Machine-learning estimates, not calculations

| crystal | system | method | association energy (neutral pair from neutral constituents, energy cost of separating the pair) [eV] |
|---|---|---|---|
| quartz-type GeO2 | Ge-site Sc complexed with Ge-site La | surrogate HSE06 hybrid DFT | 1.28 |